# Predictions of a model fitted to DFT for known or invented materials

| Formula | Space group | Theory | Estimated band-gap energy [eV] |
|---|---|---|---|
| La3AcTi4O14 | R-3m | ML-hybrid DFT (HSE06) | 4.44 |